Crystal & Method & Result \\
\hline
Lu$_2$O$_3$(100) (Ia-3) with a CaO(100) (Fm-3m) overlayer, fit 2 & ML-r2SCAN+rVV10 with HSE06 band edges & valence-band offset (CaO minus Lu$_2$O$_3$) 0.54 eV \\
CdS(100) (F-43m) with a NbRuSb(100) (F-43m) overlayer & ML-r2SCAN+rVV10 with HSE06 band edges & valence-band offset (NbRuSb minus CdS) 1.28 eV \\
LaNbO$_4$(010) (P2/c) with a BaSrTi$_2$O$_6$(100) (I4mm) [perovskite (110)] overlayer & ML-r2SCAN+rVV10 with HSE06 band edges & valence-band offset (BaSrTi$_2$O$_6$ minus LaNbO$_4$) 0.58 eV \\
Fm-3m SnF3(111) on F-43m SiC(111)A, fit 3 & ML-r2SCAN+rVV10 with HSE06 band edges & valence-band offset (SnF$_3$ minus SiC) -1.43 eV \\
I-42m Cu2ZnGeS4(001)/Cmc21 Bi2SiO5(100) interface & ML-r2SCAN+rVV10 with HSE06 band edges & valence-band offset (Cu$_2$ZnGeS$_4$ minus Bi$_2$SiO$_5$) 2.52 eV \\
CuAlS$_2$(101) (I-42d) with a LiH(100) (Fm-3m) overlayer, fit 2 & ML-r2SCAN+rVV10 with HSE06 band edges & valence-band offset (LiH minus CuAlS$_2$) -0.16 eV \\
CuGaSe$_2$(110) (I-42d) with a NaH(100) (Fm-3m) overlayer, fit 2 & ML-r2SCAN+rVV10 with HSE06 band edges & valence-band offset (NaH minus CuGaSe$_2$) -1.45 eV \\
NaCl(100) (Fm-3m) with a BaF$_2$(110) (Fm-3m) overlayer, fit 2 & ML-r2SCAN+rVV10 with HSE06 band edges & valence-band offset (BaF$_2$ minus NaCl) -2.02 eV \\
LaVO$_4$(010) (P2$_1$/c) with a CuAlO$_2$(01-12) (R-3m) overlayer & ML-r2SCAN+rVV10 with HSE06 band edges & valence-band offset (CuAlO$_2$ minus LaVO$_4$) 2.91 eV \\
InGaP$_2$(112) (P-4m2) [zincblende (110)] with an InSe(0001) (P-6m2) overlayer & ML-r2SCAN+rVV10 with HSE06 band edges & valence-band offset (InSe minus InGaP$_2$) -0.22 eV \\
I4/mcm Ba3SiO5(110) on P21/c TaON(100), fit 2 & ML-r2SCAN+rVV10 with HSE06 band edges & valence-band offset (Ba$_3$SiO$_5$ minus TaON) -0.11 eV \\
CuInSe$_2$(101) (I-42d) with a BaSiO$_3$(001) (P2$_1$2$_1$2$_1$) overlayer & ML-r2SCAN+rVV10 with HSE06 band edges & valence-band offset (BaSiO$_3$ minus CuInSe$_2$) -2.43 eV \\
SrTa$_2$O$_6$(100) (Pnma) with a SiS$_2$(110) (Ibam) overlayer & ML-r2SCAN+rVV10 with HSE06 band edges & valence-band offset (SiS$_2$ minus SrTa$_2$O$_6$) 1.03 eV \\
Bi$_2$O$_2$Se(103) (I4/mmm) with an As$_2$Te$_3$(001) (C2/m) overlayer & ML-r2SCAN+rVV10 with HSE06 band edges & valence-band offset (As$_2$Te$_3$ minus Bi$_2$O$_2$Se) 0.85 eV \\
SiO$_2$(10-10) (P3$_2$21) with a SiO$_2$(100) (P4$_1$2$_1$2) overlayer, fit 2 & ML-r2SCAN+rVV10 with HSE06 band edges & valence-band offset (film minus the substrate) 0.31 eV \\
LiO(11-20) (P6$_3$/mmc) with a Si$_2$CN$_4$(100) (Aea2) overlayer & ML-r2SCAN+rVV10 with HSE06 band edges & valence-band offset (Si$_2$CN$_4$ minus LiO) 0.42 eV \\
I-42m Cu2HgSiTe4(001) on Pnma SrCaGe(001) & ML-r2SCAN+rVV10 with HSE06 band edges & valence-band offset (Cu$_2$HgSiTe$_4$ minus SrCaGe) -0.47 eV \\
BaTiO$_3$(11-20) (R3m) with a GaS(0001) (P6$_3$/mmc) overlayer & ML-r2SCAN+rVV10 with HSE06 band edges & valence-band offset (GaS minus BaTiO$_3$) 1.07 eV \\
CaZn$_2$As$_2$(0001) (P-3m1) with a KHgF$_3$(100) (Pm-3m) overlayer & ML-r2SCAN+rVV10 with HSE06 band edges & valence-band offset (KHgF$_3$ minus CaZn$_2$As$_2$) -1.93 eV \\
Ca$_3$BiN(110) (Pm-3m) with a HfGeTe$_4$(010) (Cmc2$_1$) overlayer & ML-r2SCAN+rVV10 with HSE06 band edges & valence-band offset (HfGeTe$_4$ minus Ca$_3$BiN) -0.64 eV \\
P-421m BaS3(100) on I4/m Ba2CaWO6(112) & ML-r2SCAN+rVV10 with HSE06 band edges & valence-band offset (BaS$_3$ minus Ba$_2$CaWO$_6$) 2.00 eV \\
LaOF(001) (P4/nmm) with a MgTe(11-20) (P6$_3$mc) overlayer & ML-r2SCAN+rVV10 with HSE06 band edges & valence-band offset (MgTe minus LaOF) 2.07 eV \\
SiO$_2$(001) (P4$_1$2$_1$2) with a PtS$_2$(0001) (P-3m1) overlayer & ML-r2SCAN+rVV10 with HSE06 band edges & valence-band offset (PtS$_2$ minus SiO$_2$) 3.14 eV \\
P63/mmc InGaO3(11-20) on Pm-3m KTaO3(100) & ML-r2SCAN+rVV10 with HSE06 band edges & valence-band offset (InGaO$_3$ minus KTaO$_3$) 0.22 eV \\